zinc tin antimonide (I-42d) was studied in ML-r2SCAN meta-GGA, where its hole mass equals 0.27 m_e.
SrYb2O4 (Pnma) was studied in ML-r2SCAN meta-GGA, where its hole mass equals 4 m_e.